Machine-learning estimates, not calculations

At the ML-predicted HSE06 level, a Be atom occupying a Si lattice site paired with a F interstitial in alpha-quartz O2Si (P3_221) shows an association energy (> 0 is attractive) for Be_Si′′ + F_i′ → (Be_Si–F_i)′′′ of -1.7 eV.
At the ML-estimated HSE06 level, a P atom occupying a Mo lattice site paired with a Si atom occupying a Mo lattice site in 2H-MoS2 (P6_3/mmc) shows an association energy (> 0 is attractive) for P_Mo^× + Si_Mo^× → (P_Mo–Si_Mo)^× of 0.33 eV.
At the ML-r2SCAN level, Ga migration by the interstitial mechanism in ZnSe (F-43m) (zinc-blende, charge -1) shows a migration barrier of 0.91 eV.
At the ML-estimated HSE06 level, In on a lattice site paired with Pd on a lattice site in diamond cubic Si (Fd-3m) shows an association energy (> 0 is attractive) for In_Si′ + Pd_Si^• → (In_Si–Pd_Si)^× of 0.99 eV.